Surrogate-model predictions

Formula & Theory & Remark & Work of separation [J/m²] \\
\hline
film of hexagonal SrPd$_{5}$(10$\bar{1}$0) on trigonal Ho$_{2}$O$_{2}$Se(0001) & ML-predicted r2SCAN+rVV10 & this method failed a lab check: work of separation & 1.28 \\
film of orthorhombic Ba$_{2}$PdF$_{6}$(100) on cubic ZnTe(100) & ML-predicted r2SCAN+rVV10 & - & 0.92 \\
film of orthorhombic Ni$_{2}$Si(001) on rhombohedral InBO$_{3}$(10$\bar{1}$4) & ML-predicted r2SCAN+rVV10 & this method failed a lab check: work of separation & 1.61 \\
Fdd2 Y3Ge5(001) on P63/mmc MoSe2(0001) & ML-predicted r2SCAN+rVV10 & this method failed a lab check: work of separation & 0.38 \\
Be(0001) on TaC(001) (rock salt structure) & ML-predicted r2SCAN+rVV10 & this method has passed no lab check, and failed one on pairs that react & 2.07 \\
film of rhombohedral Ni$_{3}$Se$_{2}$(01$\bar{1}$2) on rhombohedral Sr$_{2}$NI(10$\bar{1}$4) & ML-predicted r2SCAN+rVV10 & this method failed a lab check: work of separation & 0.42 \\
film of cubic V$_{3}$Ge(110) on orthorhombic Ca$_{3}$AsN(100) & ML-predicted r2SCAN+rVV10 & this method failed a lab check: work of separation & 2.64 \\
film of cubic TiRu(100) on cubic Ge(100) & ML-predicted r2SCAN+rVV10 & this method failed a lab check: work of separation & 3.48 \\